Learned estimates of DFT results (not calculations).

Within ML-HSE06 hybrid DFT, SrLaSe2F (space group P4/nmm) is found to have a predicted band gap of 1.05 eV. Within ML-r2SCAN meta-GGA, Sr2MgPd4P3 (space group P-4m2) is found to have a plasma frequency of 3.75 eV. pyrite-type PtAs2(100) on tetragonal MgSiAs2(101) was studied in ML-r²SCAN+rVV10 (remark: this method failed a lab check), where its work of separation equals 1.24 J/m². Bi2PoSe2 (space group R3m) was studied in ML-r²SCAN+rVV10, where its predicted band gap equals 0.53 eV. largely disordered Sc3Ir on a-ZrO2 was studied in ML-r2SCAN meta-GGA (remark: a learned potential made the glass; this method failed a lab check), where its effective work function equals 3.52 eV. Interstitial zinc in BiVO4 (space group I4_1/a) (Δμ at the growth limit of lowest defect ΔHf) was studied in ML-r²SCAN with HSE06 band edges (remark: further charges may be stable), where its formation energy with Fermi level in mid gap equals 0.63 eV. Within ML-HSE06 hybrid DFT, substitutional lanthanum on the strontium site in Sr2In2O5 (space group C2/m) (remark: further charges may be stable) is found to have a transition level above valence band (+1/0) of 3.04 eV. Within ML-r²SCAN with HSE06 band edges, substitutional aluminum on the silicon site in Ga2SiO5 (space group P-1) (remark: further charges may be stable) is found to have a transition level above valence band (0/-1) of 1.59 eV. RaFe2F6 (space group P-31m) was studied in ML-r²SCAN+U and HSE06, where its static permittivity equals 8.0. Within ML-r²SCAN+rVV10, rhombohedral CaPtF6(01-12) on tetragonal YPO4(110) (remark: this method failed a lab check) is found to have a work of separation of 0.75 J/m². amorphous Al0.39Y0.35Si0.26O0.974N0.437 was studied in ML-r²SCAN+rVV10 (remark: a learned potential made the glass), where its Young's modulus equals 132 GPa. Within ML-r2SCAN meta-GGA, amorphous Mo64B13Ta15Co8 (remark: a learned potential made the glass; the modulus is about 15% above a fully relaxed glass's) is found to have a Young's modulus of 185 GPa.